1. AuSnPSe3 (P-1): ML-DFT-r2SCAN shear modulus 9.1 GPa
2. BaPb2F6 (R-3): ML-DFT-r2SCAN shear modulus 15.1 GPa
3. Y2Ti10Ga3Sb4 (Pm): ML-r2SCAN+rVV10 shear modulus 62 GPa
4. CaGe3O4 (P-62c): ML-DFT-r2SCAN shear modulus 30.4 GPa
5. BaSr3Mn (Cmc21): ML-r2SCAN+rVV10 shear modulus 7.1 GPa
6. ScSnPt4O8 (P4/mbm): ML-DFT-PBEsol shear modulus 53 GPa
7. Ce2SNi2 (P4/mbm): ML-DFT-r2SCAN shear modulus 31.5 GPa
8. YMn2PN (Pm): ML-DFT (LDA) shear modulus 97 GPa
9. NiMn2(PO4)3 (P-1): ML-r2SCAN+U shear modulus 53 GPa
10. SbTeRh2S4 (Imm2): ML-DFT-r2SCAN shear modulus 34.9 GPa
11. Hf3NbIn3O9 (Ima2): ML-DFT-r2SCAN shear modulus 55 GPa
12. Ca3Cu3Pd (Pnma): ML-r2SCAN+rVV10 shear modulus 24.2 GPa
13. Ge4SiP2 (Amm2): ML-r2SCAN+rVV10 shear modulus 49.0 GPa
14. Gd3Mg11 (F-43m): ML-DFT-r2SCAN shear modulus 23.5 GPa
15. La4CrBi4SbSe2S6 (R-3m): ML-DFT-r2SCAN shear modulus 22.7 GPa
16. Ti3ScZnGe7 (C222): ML-DFT-r2SCAN shear modulus 83 GPa